Properties predicted by machine learning for possibly hypothetical materials (not calculations).

With ML-r2SCAN+U, we obtain for CoAl2SeO8 (space group Cmmm) a C33 of 518 GPa.
Calculations on BiCl3 (space group P-31m) with ML-r2SCAN+rVV10 yield a vibrational Helmholtz free energy at 1000 K of -495 meV atom⁻¹.
With ML-r²SCAN, we obtain for LaMg9Zr12In15Ag2 (space group I41/amd) a total DOS at the Fermi energy calculated with SOC of 0.403 per eV per atom.
Calculations on La2Zn (space group Pnma) with ML-r²SCAN yield a C13 of 26 GPa.
With ML-r²SCAN, we obtain for MnCoGa (space group P21/c) a reflectance (λ = 550 nm) of 51.1 %.
With ML-r2SCAN+U shifted to the HSE06 gap, we obtain for Ac2CuCoO6 (space group C2/m) an absorption threshold for vertical transitions at α = 1 μm⁻¹ of 2.00 eV.
Calculations on Au4Zr3Ge (space group Pmma) with ML-r²SCAN yield a hyperbolic spectral bandwidth Δ(ħω) of 0.000 eV.
With ML-r²SCAN, we obtain for Y5Sc4Zn (space group P4/mmm) a ⟨ε_2^inter⟩ (800–2500 nm) of 29.3.
Calculations on C14H19NO4S (space group P21) with ML-r2SCAN+rVV10 yield a Debye temperature (Θ_D) of 328 K.
Calculations on Ca3As2 (space group P-3m1) with ML-r2SCAN+rVV10 yield a C33 of 58 GPa.
With ML-r²SCAN, we obtain for PdGeAs (space group P213) a Poisson's ratio σ of 0.353.
Calculations on K4NpO2(SO4)2Cl (space group P2/c) with ML-r2SCAN shifted to the HSE06 gap yield a refractive index n (λ → ∞) of 1.577.